orthorhombic SnPtAl [Pnma], (001) surface / ML-DFT (r2SCAN) / E_surf: 1.02 J/m²
orthorhombic Fe₂RhPt [Pmmm], (110) surface / ML-DFT (r2SCAN) / E_surf: 2.15 J/m²
monoclinic K₂Nb₂CrTeO₁₂ [C2], (111) surface / ML-DFT (r2SCAN) / E_surf: 0.73 J/m²
Th2P2Bi [C2/c], (101) surface / ML-DFT (r2SCAN) / E_surf: 0.83 J/m²